This document contains no calculations or measurements, only machine-learned estimates of what each named method would give. Some random noise has been added.

Evaluating the pair binding energy (energy of the isolated neutral defects minus that of the neutral pair) for Nb at a site normally held by W next to Se at a site normally held by S in 1L-WS2 with ML-estimated HSE06 hybrid DFT gives 0.5 eV.
The ML-estimated r2SCAN meta-GGA functional places the segregation energy per dopant atom for an extra Ti atom between lattice sites at the interface that silicon (001) forms with lanthanum (fcc) (remark: an idealized interface) at about -1.3 eV.
The ML-estimated HSE06 hybrid DFT number for the binding energy (positive if they attract) (between neutral defects) of a substitutional Sb impurity at the S site paired with the Zr interstitial in cubic zinc sulfide is 3.35 eV.
For Al3Sc (111) in contact with titanium disilicide (111) (C49 structure) across an interface containing C at 0.19 monolayer coverage (remark: not checked against measurements), the relaxed separation work (lower of the values for leaving the impurity on the film or on the substrate) at the ML-estimated r2SCAN meta-GGA level of theory is 2.2 J/m².
If ML-estimated r2SCAN+rVV10 is used for a film of thallium (0001) on molybdenum disilicide (001) (molybdenum disilicide type) with 5.9 atoms of H per square nanometre at the interface (remark: this method has passed no lab check, and failed one on pairs that react), the resulting work of separation after relaxation is 1.0 J/m².
For a substitutional W dopant neighboring the Zr interstitial (W$_{\mathrm{Si}}$–Zr$_{\mathrm{i}}$) in silicon (Si), the E$_b$ (neutral pair from neutral constituents, isolated defects minus complex) expected from ML-estimated HSE06 hybrid DFT is 2.30 eV.
The entry for iridium (001) on YLF (112) (scheelite type) with P at 7.5 atoms per nm² where the two meet (remark: this method failed a lab check: a work of adhesion's change between two substrates) records the ML-estimated r2SCAN+rVV10 relaxed film-substrate work of separation as about 0.3 J/m².
As for W at an interstitial site at the interface that silicon (001) forms with Zr0.9Y0.1O1.95 (remark: an idealized interface; a learned potential made the glass), the interfacial segregation energy (energy at the preferred interface site, taking the semiconductor interior as zero) with ML-estimated r2SCAN meta-GGA comes out at about 0.2 eV.
The ML-estimated r2SCAN meta-GGA prediction for the relaxed work of adhesion of ruthenium aluminide (110) in contact with Sr-terminated strontium hafnate (101) (orthorhombic perovskite type) across an interface containing 5.3 atoms of S per square nanometre (remark: not checked against measurements) is 0.3 J/m².
Applied to the vanadium/silicon (110) interface with the Mo interstitial (remark: an idealized interface), ML-estimated r2SCAN meta-GGA gives the segregation energy (negative when the best interface site is more stable than a site inside the semiconductor) as -2.7 eV.
